# ML estimates for known or invented materials (not simulated directly)

compound & symmetry & system & functional & result \\
\hline
Bi3Fe5Se12 & Ia-3d & (110) surface & an ML model of the study of adsorption in HSE06+D4 (starting from r²SCAN's structures) & ΔE$_{ads}$(OH) at the HSE06-D4 level 0.43 eV \\
Ni$_{3}$S$_{8}$ & No. 148 & (11$\bar{2}$0) slab & ML-RPBE & adsorption energy of OH calculated with the RPBE functional 0.76 eV \\